# Properties predicted by machine learning for real and hypothetical materials

[ML-r²SCAN] Rh2Sb deposited on Si(111), with Te segregated at the interface: γ_int = -0.5 J m-2
[ML-r²SCAN] Pr2CrWO6 [I4/m]: bulk elastic modulus = 186 GPa
[ML-r²SCAN] Al4As2O9 [Pbam]: shear modulus = 82 GPa
[ML-r2SCAN and r2SCAN+rVV10] GaZrF7 [Pnma]: high-frequency dielectric constant ε∞ = 2.4
[ML-HSE06 + SOC] GaP/In0.125Al0.1875Ga0.6875As0.125Sb0.875 heterojunction, pseudomorphic on GaSb(001) (remark: this method failed a lab check): valence band lineup (GaP measured from In0.125Al0.1875Ga0.6875As0.125Sb0.875) = -0.3 eV
[ML-r2SCAN+D3] GeSbTeSe glass (atomic ratio Ge:Sb:Te:Se = 4:20:53:23) (remark: a learned potential made the glass): estimated band gap (tail states excluded) = 1.0 eV
[ML-r²SCAN] Ti3Cu4 deposited on GaP(100): γ_int = -0.6 J m-2
[ML-r²SCAN] TmWO4Cl [P-1]: electron band mass = 1.7 mₑ
[ML-r2SCAN+rVV10] ScSn2Bi3 [Pbam]: intraband plasma frequency = 4.2 eV
[ML-r2SCAN+rVV10] amorphous Ni86Ta9Si5 oxide (remark: a learned potential made the glass): Young modulus = 104 GPa
[ML-r2SCAN+U] Sr3MnNb2O9 [P-3m1], at 300 K: isotopically pure lattice thermal conductivity = 2.5 W/(m·K)
[an ML model of the study of a defect (r2SCAN, against HSE06's band edges)] ordered AgGaSe0.5S1.5 [C2], vanadium dopant on a Ga site (remark: further charges may be stable): E_form (mid-gap Fermi level, growth conditions favoring the defect) = 0.6 eV
[ML-r2SCAN+rVV10] PbS(100) with a LaBi(100) overlayer (remark: this method failed a lab check): interfacial work of separation = 0.8 J m-2
[ML-r²SCAN] Ca2TiPt7P3 (100) [I-4m2]: surface formation energy = 1.3 J m-2
[ML-r²SCAN] Er5Si3 deposited on Ge(110): γ_int = -0.6 J m-2
[ML-r2SCAN+rVV10] Zn2SnO4(100) [spinel (110)] with a Sb(0001) overlayer (remark: this method failed a lab check): interfacial work of separation = 0.7 J m-2